Estimated by a model fitted to DFT

ML-estimated DFT-HSE06 predicts that a defect pair of a C-site vacancy and Si-site P (VC–PSi) in 4H-CSi in P6$_3$mc, hexagonal (remark: shallow levels aren't counted) has a transition level above valence band (+2/+1) of 0.97 eV.

surrogate DFT-HSE06 predicts that Be on In's site next to Mo on Ga's site in CuAu-I ordered InGaAs2 in P-4m2 (an ordered alloy) has a binding energy (positive if they attract) (Fermi level at the conduction band's bottom) of 0.17 eV.

ML-predicted DFT-r2SCAN gives interstitial Be diffusion in tetragonal O$_2$Zr (+2 charge state) a migration barrier of 1.16 eV.

estimated DFT-HSE06 gives a defect pair of Si-site Re and Si-site Ga (ReSi–GaSi) in low quartz (O$_2$Si) a binding energy (positive if they attract) (Fermi level at mid-gap) of 1.17 eV.